Surrogate-model predictions

{"compound": "cubic Cu(110) on a tetragonal Gd2BiO2(101) substrate", "method": "ML-predicted r2SCAN+rVV10", "work of separation [J/m²]": 1.6}
{"compound": "monoclinic Al2O3(100) on an orthorhombic K2SO4(001) substrate", "method": "ML-predicted r2SCAN+rVV10", "work of separation [J/m²]": 0.4}